Estimates, from a fitted model

For each compound: ML-estimated κ_L [W/mK]; ML-estimated volume per atom [Å³/atom]
ScPRu | 11.0 14.91
Ag0.8InZn0.2Se2 | 0.72 26.4
TaPtTl | 6.9 19.91
CdSiSb2 | 4.26 29.2
CeCuSn0.4Pb0.6 | 2.90 24.4
Te0.99Se0.01 | 1.35 34.0
EuCd4P3 | 1.81 22.8
Sb2Ir0.02Pt0.98 | 6.4 22.3
Sn8H2O17 | 5.7 11.36
GeBiTe3 | 0.73 32.2
Ba3Sr6Al2Rh2Pb6 | 0.98 32.8
Sr0.94Rh3.4Ni0.6Sb12.08 (Im-3, No. 204) | 1.64 24.0
Sc2TeS2 | 5.2 23.9
Ag2P2Y | 2.12 18.99
Yb0.188Ca0.752Fe4Sb12.07 | 1.36 22.4
AgIn0.56Al0.44Te2 | 1.03 31.3
Na2LiAs | 1.51 21.8
ErPt2Pb | 2.37 20.2
barium arsenide | 0.77 36.7
Rb3InP2 | 0.83 35.5
K3NbS4 | 0.85 29.1
Ca5Zn2Sb6 | 1.26 28.1
Mg2AgB2 | 7.9 13.18
EuCuSb0.06Bi0.94 | 1.89 26.4